These calculated values have been blurred a little, so none is exact

crystal  symmetry  system  theory  remark  result
4H-SiC  -  migration of the Cl interstitial, 1- charge state  approximate r2SCAN  -  (0 0 1) in-plane migration barrier 1.53 eV
tetragonal SrTiO3  -  migration of the F interstitial, 1+ charge state  approximate r2SCAN  r2SCAN's barrier changed by +0.56 eV from the smaller supercell to the larger, so it may not be converged in the cell's size; At the highest saddle the closed shell isn't the lowest electronic state  barrier to long-range migration in three dimensions 2.45 eV
zircon-type HfSiO4  -  migration of the Ar interstitial, neutral charge state  approximate HSE06  -  energy barrier for migration along [0 0 1] 0.18 eV
ordered ferroelectric HfZrO4  -  migration of the Ge interstitial, neutral charge state  approximate HSE06  -  energy barrier for migration along [0 0 1] 1.49 eV
rutile TiO2  -  migration of the Sb interstitial, 5+ charge state  approximate r2SCAN  r2SCAN's barrier changed by -0.58 eV from the smaller supercell to the larger, so it may not be converged in the cell's size  (0 0 1) in-plane migration barrier 1.58 eV
wurtzite BeO  -  Mg–vacancy pair moving on the Be sublattice, 2- charge state  approximate r2SCAN  -  (0 0 1) in-plane migration barrier 1.99 eV
C  Fd-3m  Al migration by the vacancy mechanism, diamond-cubic, on C's site, paired with a vacancy of C, charge -2, unpaired electrons: 1  approximate HSE06  The r2SCAN search in the smaller supercell gave a path whose top lies 0.2 eV above this path's highest saddle in that same cell  barrier to long-range migration in three dimensions 7.07 eV
zincblende CdTe  -  migration of the Ti interstitial, 1+ charge state, unpaired electrons: 3  approximate r2SCAN  The search reached its limit of time before it had tried every likely hop, so a lower path is likelier than usual  barrier to long-range migration in three dimensions 0.8 eV
hcp Ru  -  Cr–vacancy pair moving on the Ru sublattice  approximate r2SCAN  -  barrier to long-range migration in three dimensions 1.98 eV
zincblende ZnS  -  migration of the As interstitial, 1+ charge state  approximate r2SCAN  -  barrier to long-range migration in three dimensions 0.71 eV
zincblende AlAs  -  migration of the He interstitial, neutral charge state  approximate HSE06  -  barrier to long-range migration in three dimensions 0.65 eV
zincblende ZnSe  -  N–vacancy pair moving on the Se sublattice, 1- charge state  approximate r2SCAN  -  barrier to long-range migration in three dimensions 3.07 eV
La2O3  P-3m1  Ge migration by the interstitial mechanism, hexagonal, charge +4  approximate r2SCAN  The lowest form's or the saddle's largest moves, in the smaller cell and then in HSE06, add up to over 0.8 Å, so HSE06's value is less sure  (0 0 1) in-plane migration barrier 1.35 eV
zincblende GaP  -  B–vacancy pair moving on the Ga sublattice, 3- charge state  approximate HSE06  The lowest form's or the saddle's largest moves, in the smaller cell and then in HSE06, add up to over 0.8 Å, so HSE06's value is less sure  barrier to long-range migration in three dimensions 3.38 eV
monoclinic HfO2  -  migration of the B interstitial, 3+ charge state  approximate r2SCAN  -  energy barrier for migration along [0 0 1] 0.4 eV
fcc Ni  -  Mg–vacancy pair moving on the Ni sublattice  approximate r2SCAN  -  barrier to long-range migration in three dimensions 1.51 eV
zincblende BN  -  Sn–vacancy pair moving on the B sublattice, 2- charge state  approximate r2SCAN  -  barrier to long-range migration in three dimensions 3.93 eV
rutile SnO2  -  F–vacancy pair moving on the O sublattice, 3+ charge state  approximate r2SCAN  The guest and the vacancy have formal charges of one sign, so they may repel, and be kept together only by the definition  barrier to long-range migration in three dimensions 0.78 eV
wurtzite GaN  -  migration of the In interstitial, 1+ charge state  approximate HSE06  In r2SCAN a form with the displaced host atom further from the guest, or the host further rearranged, lies up to 0.2 eV below the lowest compact form  (0 0 1) in-plane migration barrier 1.61 eV
rocksalt ZrN  -  Pt–vacancy pair moving on the Zr sublattice  approximate r2SCAN  -  barrier to long-range migration in three dimensions 3.74 eV
tetragonal SnO  -  migration of the In interstitial, 1+ charge state  approximate HSE06  -  (0 0 1) in-plane migration barrier 0.56 eV
zincblende BAs  -  migration of the Ge interstitial, 2+ charge state  approximate r2SCAN  In r2SCAN a form with the displaced host atom further from the guest, or the host further rearranged, lies up to 0.7 eV below the lowest compact form  barrier to long-range migration in three dimensions 1.79 eV